Learned estimates of DFT results for materials that may not exist:

Task: estimate the ML-r2SCAN result for PtGa₄Nb₃CN₂ in P4/mmm.
Answer: predicted band gap 0.00 eV

Q: What does ML-r2SCAN give for Al₂Ag₂Se₃S in C2?
A: The predicted band gap is 1.97 eV.

Q: What does ML-r2SCAN+rVV10 give for SnPd₃RhTe in Pmn2₁?
A: The predicted band gap is 0.00 eV.

Q: What does ML-r2SCAN give for Li3Sr2NpS6 in C2/m?
A: The predicted band gap is 0.80 eV.

Q: What does ML-r2SCAN give for Sc9Mn3Zn3N4 in I4/mmm?
A: The predicted band gap is 0.00 eV.

Q: What does ML-r2SCAN give for Ca4Ta2WO12 in P63?
A: The predicted band gap is 3.82 eV.

Q: What does ML-r2SCAN+U give for CrLaF₆ in Fm3̄m?
A: The predicted band gap is 4.23 eV.

Task: estimate the ML-r2SCAN result for Al₄Ga₃AuCa₂ in P4̄m2.
Answer: predicted band gap 0.00 eV